Estimated by a model fitted to DFT

When Rb<sub>2</sub>P<sub>3</sub>(111) [Fmmm] on a Cs<sub>2</sub>S<sub>3</sub>(110) [Cmc2<sub>1</sub>] substrate is calculated with ML-predicted r2SCAN+rVV10, the W<sub>sep</sub> is 0.31 J/m2.
We ran ML-predicted r2SCAN+rVV10 on Ti<sub>2</sub>InN(0001) [P6<sub>3</sub>/mmc] on a CuInSe<sub>2</sub>(101) [I-42d] substrate (remark: this method failed a lab check: work of separation) and found that its W<sub>sep</sub> is 3.04 J/m2.